Estimates, from a fitted model

Columns: ML-estimated band gap [electron volts]; ML-estimated bulk modulus [GPa]; ML-estimated melting point [K]
Tl₂Al₂SO₃ = 3.05 54 1266
NdB₂.₂₅La₀.₇₅O₆ = 6.28 132 1779
LiC₂Al₅O₁₂ = 7.19 130 1471
LiV₂F₇ = 3.16 60 1137
Cd₃Ag₂(GeS₄)₂ = 2.36 52 1163
AlGd₃NiS₇ = 1.96 69 1684
BaNaCeO₃ = 3.29 79 1860
Cs2ZnLa2Se5 = 2.80 25.9 1453
P-3m1 Ca₂YbSb₂ = 1.01 42.1 1693
Cs2NaYbBr6 = 3.22 17.4 1005
Na₂Sr₂H₂B₁₀O₁₉ = 5.15 43.0 1048
K2AuAsS3.6O0.4 = 2.07 19.4 803
I222 CdAg₂GeSe₄ = 1.47 46.6 1058
P1 BaAl2SiS6 = 4.03 39.6 1407
Ba₁.₇₂₄H₁.₆₄₇F₀.₈Cl = 4.63 37.4 1168
Pnma Sb2Se2.97Te0.03 = 1.12 30.0 871
RbLu₇Se₁₁ = 1.82 49.3 1908
Fddd H₂Os = 2.48 185 1100
Cu2GePbS4 = 1.80 57 1018
Pbca Bi₄Fe₂O₉ = 2.11 65 1211
NiGa1.8Al0.2S4 = 1.53 45.2 1343
Ga₄LaNaS₈ = 3.22 43.9 1288
Mg₀.₅Hg₀.₅Ga₂Se₄ = 2.17 41.5 1200
HfLaBi₃Te₄O₁₇ = 3.50 59 1277